Surrogate-model predictions

- δ-ZnCl₂(100) covered by hexagonal palladium silicide (101̄0): ML-r2SCAN+rVV10 (remark: this method failed a lab check: work of separation) work of separation 0.9 J/m²
- P63/mmc Pt2Si3(0001) on P4/mbm YB4(100): ML-r2SCAN+rVV10 work of separation 3 J/m²
- Cmcm TiSi2(010) on R-3m BaGeF6(11-20): ML-r2SCAN+rVV10 (remark: this method failed a lab check: work of separation) work of separation 0.9 J/m²
- marcasite-type nickel diantimonide (010) covered by rhombohedral Ti₅Al₂C₃(0001): ML-r2SCAN+rVV10 work of separation 2.9 J/m²
- β′-TaRu(101) covered by hexagonal technetium(101̄0): ML-r2SCAN+rVV10 work of separation 5 J/m²
- NaCl-type thorium monoselenide (100) covered by fcc gold(110): ML-r2SCAN+rVV10 work of separation 2.2 J/m²
- cubic niobium nitride (100) covered by tetragonal Ti₄O₅(001): ML-r2SCAN+rVV10 work of separation 2.1 J/m²
- hexagonal zirconium diboride (112̄0) covered by hexagonal hafnium(0001): ML-r2SCAN+rVV10 work of separation 4.8 J/m²
- I4/mmm PbF4(001) on Pm-3m RbCaF3(100): ML-r2SCAN+rVV10 work of separation 0.4 J/m²
- orthorhombic SrNbO₃(010) covered by hexagonal PtSb(101̄0): ML-r2SCAN+rVV10 work of separation 1.4 J/m²
- tetragonal CoGa₃(001) covered by B2 HoRh(100): ML-r2SCAN+rVV10 work of separation 3.9 J/m²
- hexagonal strontium(101̄0) covered by hexagonal tungsten mononitride (0001): ML-r2SCAN+rVV10 work of separation 4.2 J/m²
- hexagonal AuSn(0001) covered by tetragonal tungsten disilicide (110): ML-r2SCAN+rVV10 work of separation 2.8 J/m²
- cubic Cu₃VS₄(110) covered by B₂₇-TiB(001): ML-r2SCAN+rVV10 (remark: this method failed a lab check: work of separation) work of separation 2.4 J/m²
- cubic aluminum arsenide (110) covered by tetragonal TiAlN₂(110) [rock salt (100)]: ML-r2SCAN+rVV10 (remark: this method failed a lab check: work of separation) work of separation 0.8 J/m²
- cubic iron(110) covered by cubic TmAu(111): ML-r2SCAN+rVV10 work of separation 3.1 J/m²